Surrogate-model predictions

| crystal | case | theory | remark | double acceptor level (-/2-) above Ev [eV] |
|---|---|---|---|---|
| hexagonal GaN | K–Cu complex (K_Ga–Cu_Ga) | surrogate HSE06 hybrid DFT | shallow levels aren't counted | 1.56 |